About these data: all values are estimated by a machine-learned model of the named method and are neither calculated nor measured. Some random noise has been added.

The value we adopt for the ML-predicted r2SCAN meta-GGA dopant segregation energy of substitutional antimony on the Si site at the interface that Si(100) forms with Er₂Pt (relaxed from COD 1524412) (remark: an idealized interface) is -1.2 eV.
The ML-predicted HSE06 hybrid DFT binding energy (positive if they attract) (between neutral defects) for the complex formed by tungsten on the zirconium site and interstitial vanadium in baddeleyite (zirconium dioxide) is 3.80 eV.
Based on ML-predicted HSE06 hybrid DFT, the binding energy (positive if they attract) (between neutral defects) for a defect pair of a Hf interstitial defect and a N interstitial defect in diamond cubic silicon (Fd-3m) is estimated at 2.4 eV.
In the ML-predicted HSE06 hybrid DFT description of a complex of Mn at an interstitial site and Bi incorporated on the Ge sublattice in zincblende Si$_{0.5}$Ge$_{0.5}$ (ordered alloy), the binding energy (positive if they attract) (between neutral defects) is 0.3 eV.
Our ML-predicted HSE06 hybrid DFT estimate of the complex binding energy (isolated defects minus complex) for neutral pair from neutral constituents for a vanadium atom occupying an aluminum lattice site paired with interstitial titanium in zinc blende AlAs is 1.7 eV.
ML-predicted HSE06 hybrid DFT interstitial trapping energy (energy before capture minus energy after, neutral charge states throughout) for an extra tungsten atom between lattice sites trapped by a single S4V defect in diamond cubic Si (Fd-3m): 0.4 eV.
The association energy (positive = bound) for neutral pair from neutral constituents that ML-predicted HSE06 hybrid DFT assigns to a complex of Ge replacing Zn and C replacing Se in zinc-blende ZnSe (F-43m) is 3.8 eV.
